Estimated by a model fitted to DFT

1. α-quartz SiO2, complex of the Al_Si substitutional defect and a vacancy left by a missing Si atom at nearest-neighbour separation: ML-HSE06 (remark: shallow levels aren't counted) transition level for -2/-3 relative to the VBM 5.5 eV
2. alpha-Al2O3, C on the O site beside Be replacing an Al atom: ML-predicted HSE06 (remark: shallow levels aren't counted) +2/+1 charge-state transition energy above the VBM 3.08 eV